Estimated by a model fitted to DFT

At the ML-HSE06 level, interstitial Hf next to interstitial Mn in HfSiO4 (I41/amd) (remark: shallow levels aren't counted) shows a (0/1-) defect level above the top of the valence band of 6.1 eV. At the surrogate HSE06 level, Na at an interstitial site paired with vanadium at an interstitial site in GaP (remark: shallow levels aren't counted) shows a (2+/1+) defect level above the top of the valence band of 1.31 eV.